Machine-learning estimates, not calculations

surrogate hybrid DFT (HSE06) run on cubic Sc2O3 [Ia-3], Al on Sc's site next to a vacancy of Sc (remark: shallow levels aren't counted) finished: (+/0) charge transition level above the VBM = 1.04 eV
ML-predicted hybrid DFT (HSE06) run on Si, pair made of manganese at an interstitial site and a substitutional platinum atom (Mn(i)–Pt(Si)) (remark: shallow levels aren't counted) finished: (2+/+) charge transition level above the VBM = 0.04 eV
surrogate hybrid DFT (HSE06) run on theta-Al2O3 [C2/m], interstitial Co next to interstitial Cu (remark: shallow levels aren't counted) finished: (4+/3+) charge transition level above the VBM = 1.6 eV
estimated hybrid DFT (HSE06) run on monoclinic HfO2 [P21/c], In on Hf's site next to Y on Hf's site (remark: shallow levels aren't counted) finished: (0/2-) charge transition level above the VBM = 1.13 eV
estimated hybrid DFT (HSE06) run on alpha-quartz SiO2 [P3221], pair made of magnesium on the silicon site and barium on the silicon site (MgSi–BaSi) (remark: shallow levels aren't counted) finished: (0/-) charge transition level above the VBM = 3.06 eV
ML-estimated hybrid DFT (HSE06) run on AlN, pair made of lithium at an interstitial site and germanium on the aluminum site (Li(i)–Ge(Al)) (remark: shallow levels aren't counted) finished: (0/-) charge transition level above the VBM = 5.43 eV
estimated hybrid DFT (HSE06) run on 3C-SiC [F-43m], pair made of a native carbon interstitial and lithium on the silicon site (C(i)–Li(Si)) (remark: shallow levels aren't counted) finished: (0/-) charge transition level above the VBM = 1.79 eV
estimated hybrid DFT (HSE06) run on ZrHfO4 [Pc], pair made of hydrogen at an interstitial site and antimony on the zirconium site (H(i)–Sb(Zr)), an ordered alloy (remark: shallow levels aren't counted) finished: (0/-) charge transition level above the VBM = 4.42 eV
ML-estimated hybrid DFT (HSE06) run on ZrSiO4 [I41/amd], N on O's site next to interstitial Li (remark: shallow levels aren't counted) finished: (5+/2+) charge transition level above the VBM = 0.82 eV
surrogate hybrid DFT (HSE06) run on cassiterite (SnO2), pair made of cobalt at an interstitial site and gallium on the tin site (Co(i)–Ga(Sn)) (remark: shallow levels aren't counted) finished: (2+/+) charge transition level above the VBM = 0.96 eV
surrogate hybrid DFT (HSE06) run on beta-Ga2O3 [C2/m], pair made of potassium at an interstitial site and molybdenum on the gallium site (K(i)–Mo(Ga)) (remark: shallow levels aren't counted) finished: (3+/2+) charge transition level above the VBM = 1.69 eV
ML-hybrid DFT (HSE06) run on alpha-SnO [P4/nmm], Ga on Sn's site next to Mg on Sn's site (remark: shallow levels aren't counted) finished: (+/-) charge transition level above the VBM = 0.14 eV
estimated hybrid DFT (HSE06) run on Si2N2O [Cmc21], As on N's site next to N on O's site (remark: shallow levels aren't counted) finished: (+/0) charge transition level above the VBM = 2.25 eV
estimated hybrid DFT (HSE06) run on baddeleyite (ZrO2), pair made of tantalum on the zirconium site and phosphorus on the zirconium site (TaZr–PZr) (remark: shallow levels aren't counted) finished: (2-/3-) charge transition level above the VBM = 4.95 eV
ML-predicted hybrid DFT (HSE06) run on ZnGaInO4 [P2/m], pair made of a vacant zinc site and tantalum on the zinc site (VZn–TaZn), an ordered alloy (remark: shallow levels aren't counted) finished: (3+/2+) charge transition level above the VBM = 0.05 eV
ML-predicted hybrid DFT (HSE06) run on β-Si3N4, pair made of titanium on the silicon site and potassium on the silicon site (TiSi–KSi) (remark: shallow levels aren't counted) finished: (3-/4-) charge transition level above the VBM = 5.26 eV